These notes report only estimates from a machine-learned model of what the named methods would give, not calculations or measurements. Some random noise has been added.

Modelling substitutional aluminum at the junction of CoSi and Ge(111) (remark: an idealized interface) with ML-r2SCAN meta-GGA, one finds that the dopant segregation energy is -1.1 eV.
In this work, the dopant segregation energy for the Ti₂Cu₃ (relaxed from COD 1525232)/Ge(001) heterointerface hosting the gallium-on-Ge substitution (remark: an idealized interface) at the ML-r2SCAN meta-GGA level is -0.5 eV.
As for phosphorus at a site normally held by Ge at the Ge(110) face beneath a layer of RhTe₂ (relaxed from COD 1538719) (remark: an idealized interface), the interface segregation energy (referenced to the dopant inside the semiconductor, negative if the best interface site attracts it) with ML-r2SCAN meta-GGA comes out at -1.1 eV.
If ML-r2SCAN meta-GGA is used for substitutional selenium at the Ge(001) face beneath a layer of YSi (remark: an idealized interface), the resulting solute segregation energy (energy with the dopant at its preferred interface site less that with it in the semiconductor) is about -2.85 eV.
Our ML-r2SCAN meta-GGA estimate of the segregation energy (minimum dopant energy over interface sites minus its energy within the semiconductor) for interstitial vanadium at the a-Lu₀.₈Ti₀.₂O₁.₆/Si(001) interface (remark: an idealized interface; a learned potential made the glass) is -1.3 eV.
For a system consisting of one cobalt atom in an interstitial position at the interface that SiGe(001) forms with Hf₂Si (remark: an idealized interface), the ML-r2SCAN meta-GGA interface segregation energy is about -2.7 eV.
ML-r2SCAN meta-GGA interface segregation energy (referenced to the dopant inside the semiconductor, negative if the best interface site attracts it) for a single zinc interstitial at the plane of contact between Hf₅Ge₃ and Ge(111) (remark: an idealized interface): about -1.0 eV.
In ML-r2SCAN meta-GGA, the bulk-to-interface transfer energy (dopant energy at the best interface site minus that in the semiconductor) associated with palladium at an interstitial site at the interface of Si(001) with an overlayer of a-Al₂Ti₂O₇ (remark: an idealized interface; a learned potential made the glass) is -0.5 eV.
Modelling a single boron atom replacing Ge at the interface of Ru (hcp) on Ge(111) (remark: an idealized interface) with ML-r2SCAN meta-GGA, one finds that the interface segregation energy (referenced to the dopant inside the semiconductor, negative if the best interface site attracts it) is -0.3 eV.
In the ML-r2SCAN meta-GGA description of the Ir/Si(111) interface with the fluorine interstitial (remark: an idealized interface), the energy of segregation (dopant at the optimal interface site minus dopant in the semiconductor) is -1.8 eV.
The ML-r2SCAN meta-GGA functional places the interfacial dopant segregation energy for an interstitial sulfur atom placed at the Ta₅B₆ (relaxed from COD 1511648)-on-Si(110) interface (remark: an idealized interface) at -1.8 eV.
